ML-DFT (r2SCAN) predicts that a neutral C vacancy defect (VC) in Ti2Hf2C3 [C2/m] (C-rich) has a formation energy of 2.71 eV. ML-r2SCAN+rVV10 with HSE06 band edges gives a CsO(010) [Immm]/Si(110) [Fd-3m] heterostructure, lattice match 2 a VBO (CsO − Si) of -0.57 eV. ML-r2SCAN+rVV10 gives monolayer Bi2Se3 on Ti3C2Cl2 an energy per unit area to separate the interface into unrelaxed slabs of 0.23 J/m2. ML-DFT (r2SCAN) gives Ge3O3N2 [Cm] a ΔHf of -1.03 eV/atom. ML-r2SCAN+rVV10 gives 48.3Ta2O5–21.2Al2O3–30.5ZrO2 glass (mol%) (remark: a learned potential made the glass) an elastic modulus (E) of 106 GPa. ML-r2SCAN+U gives Ni2Mg3Na2Cs3P5O20 [R3m] a hole effective mass mh* of 7.3 m₀. ML-DFT (r2SCAN) predicts that the (101) face of AlLi3As2 [Ibam] has a VBM depth below vacuum of 3.94 eV. ML-r2SCAN+rVV10 with HSE06 band edges gives a CdZnTe2(100) [P-4m2] [zincblende (110)]/CaF2(110) [Fm-3m] heterostructure, lattice match 3 a VBO (CdZnTe2 − CaF2) of 4.89 eV. ML-RPBE predicts that the (100) surface of Cr2MnIrN [P4/mmm] has an Ead of C using RPBE of 1.51 eV. ML-r2SCAN+D3 gives Ge15S35Se50 glass (remark: a learned potential made the glass) an energy of formation per atom of -0.05 eV/atom. ML-DFT (r2SCAN) gives AgSbSO2F6 [P-1] (temperature: 300 K) a lattice thermal conductivity without isotope scattering of 0.54 W/mK. ML-DFT (r2SCAN) predicts that CuNdO2 [R-3m] (remark: without LO-TO splitting) has a maximum zone-center phonon frequency (no LO-TO splitting) of 681 1/cm.